{"compound": "As1 Ge1", "space_group": "R-3", "system": "substitutional In on the Ge site (InGe)", "method": "ML-r2SCAN, against HSE06's band edges", "defect's deepest level, from the nearer band edge [eV]": 0.217}
{"compound": "Na3Mg2Zn7In3Se2Te13", "space_group": "P1", "system": "N on Te's site", "method": "ML-r2SCAN, against HSE06's band edges", "defect's deepest level, from the nearer band edge [eV]": 0.389}
{"compound": "Ca2 O3 Sr1", "space_group": "P-3m1", "system": "interstitial Te atom (Te(i))", "method": "ML-r2SCAN, against HSE06's band edges", "defect's deepest level, from the nearer band edge [eV]": 1.83}
{"compound": "Mg1 N2 Si1", "space_group": "R-3m", "system": "interstitial F atom (F(i))", "method": "ML-r2SCAN, against HSE06's band edges", "defect's deepest level, from the nearer band edge [eV]": 2.18}
{"compound": "Ca3 O1 Si1", "space_group": "R-3m", "system": "interstitial Cl atom (Cl(i))", "method": "ML-r2SCAN, against HSE06's band edges", "defect's deepest level, from the nearer band edge [eV]": 0.296}
{"compound": "Cd1 Cl4 I1 Tl3", "space_group": "C2/m", "system": "substitutional S on the Cl site (SCl)", "method": "ML-r2SCAN+rVV10, against HSE06's band edges", "defect's deepest level, from the nearer band edge [eV]": 0.68}
{"compound": "Ba3ScBi3", "space_group": "Cmce", "system": "Mg on Sc's site", "method": "ML-r2SCAN+rVV10, against HSE06's band edges", "defect's deepest level, from the nearer band edge [eV]": 0.208}
{"compound": "Mg3 O9 Pr4", "space_group": "Cmm2", "system": "O self-interstitial (O(i))", "method": "ML-r2SCAN, against HSE06's band edges", "remark": "4f levels left out", "defect's deepest level, from the nearer band edge [eV]": 1.67}
{"compound": "Ag2CdSiSe2S2", "space_group": "C2", "system": "As on Se's site", "method": "ML-r2SCAN, against HSE06's band edges", "defect's deepest level, from the nearer band edge [eV]": 0.70}
{"compound": "Bi2 S3", "space_group": "Pnma", "system": "interstitial O atom (O(i))", "method": "ML-r2SCAN+rVV10, against HSE06's band edges", "defect's deepest level, from the nearer band edge [eV]": 0.70}
{"compound": "chalcopyrite CuAlTe2", "system": "interstitial H atom (H(i))", "method": "ML-r2SCAN+rVV10, against HSE06's band edges", "defect's deepest level, from the nearer band edge [eV]": 0.61}
{"compound": "Ga4 Sb2 Sn1 Te1", "space_group": "I-42m", "system": "interstitial Tl atom (Tl(i))", "method": "ML-r2SCAN+rVV10, against HSE06's band edges", "defect's deepest level, from the nearer band edge [eV]": 0.172}
{"compound": "LiZn3InS5", "space_group": "P1", "system": "P on S's site", "method": "ML-r2SCAN, against HSE06's band edges", "defect's deepest level, from the nearer band edge [eV]": 1.12}
{"compound": "C1 F2", "space_group": "Pnma", "system": "interstitial H atom (H(i))", "method": "ML-r2SCAN+rVV10, against HSE06's band edges", "defect's deepest level, from the nearer band edge [eV]": 2.74}
{"compound": "Ga2 O3", "space_group": "C2/m", "system": "substitutional Hf on the Ga site (HfGa)", "method": "ML-r2SCAN, against HSE06's band edges", "defect's deepest level, from the nearer band edge [eV]": 0.412}
{"compound": "MgHgSe2", "space_group": "Pna21", "system": "interstitial H", "method": "ML-r2SCAN+rVV10, against HSE06's band edges", "defect's deepest level, from the nearer band edge [eV]": 0.282}
{"compound": "AgCuSb2Se4", "space_group": "P21/c", "system": "Ni on Sb's site", "method": "ML-r2SCAN+rVV10, against HSE06's band edges", "defect's deepest level, from the nearer band edge [eV]": 0.307}
{"compound": "Ca1 O6 Pd1 Pt2", "space_group": "Cmmm", "system": "interstitial Mg atom (Mg(i))", "method": "ML-r2SCAN, against HSE06's band edges", "defect's deepest level, from the nearer band edge [eV]": 0.63}
{"compound": "ScTaO4", "space_group": "P2/c", "system": "interstitial C", "method": "ML-r2SCAN, against HSE06's band edges", "defect's deepest level, from the nearer band edge [eV]": 2.77}
{"compound": "Li2 N4 Si1 W1", "space_group": "I-42m", "system": "substitutional Pt on the W site (PtW)", "method": "ML-r2SCAN, against HSE06's band edges", "defect's deepest level, from the nearer band edge [eV]": 1.49}
{"compound": "As4 Mg1 Si2 Zn1", "space_group": "I-4", "system": "interstitial H atom (H(i))", "method": "ML-r2SCAN, against HSE06's band edges", "defect's deepest level, from the nearer band edge [eV]": 0.79}
{"compound": "ordered Hf0.25Zr0.75O2", "space_group": "P1", "system": "interstitial Cu atom (Cu(i))", "method": "ML-r2SCAN, against HSE06's band edges", "defect's deepest level, from the nearer band edge [eV]": 2.26}
{"compound": "Ge1 O5 Y2", "space_group": "C2/c", "system": "interstitial H atom (H(i))", "method": "ML-r2SCAN, against HSE06's band edges", "defect's deepest level, from the nearer band edge [eV]": 1.73}
{"compound": "Cu2MoO4", "space_group": "Fddd", "system": "interstitial F", "method": "ML-r2SCAN, against HSE06's band edges", "defect's deepest level, from the nearer band edge [eV]": 0.68}